# Estimates from a network trained on simulations (not calculations)

formula & symmetry & system & method & result \\
\hline
F-43m AlAs(110) on P42/nmc ZrO2(001) & - & - & ML-r2SCAN+rVV10 with HSE06 band edges & valence-band offset (AlAs minus ZrO₂) 3.81 eV \\
monoclinic PbK₄S₄ & #12 & (110) slab & ML-r2SCAN & surface energy γ 0.21 J m⁻² \\
tetragonal Cu₈TaSc₇Si₈ & #139 & - & ML-r2SCAN & predicted E_gap 0.00 eV \\
orthorhombic Sn₃Sb₃Au₂ & #65 & - & ML-PBEsol & incompressibility 72 GPa \\